Surrogate-model predictions

[estimated r2SCAN+rVV10] Pm-3m PrB6(111) grown on P6_3/mmc Al5C3N(0001) (remark: this method failed a lab check: work of separation): work of separation = 1.2 J m-2
[estimated r2SCAN+rVV10] P6/mmm AlB2(10-12) grown on I4/mcm Ir3Si(101): work of separation = 4.05 J m-2
[estimated r2SCAN+rVV10] CoAl(110) bonded to BaWO4(101) (scheelite type) (remark: this method failed a lab check: a work of adhesion's change between two substrates): work of separation = 0.46 J m-2
[estimated r2SCAN+rVV10] Pnma IrSi(010) grown on Fm-3m Co2MnGa(110): work of separation = 3.95 J m-2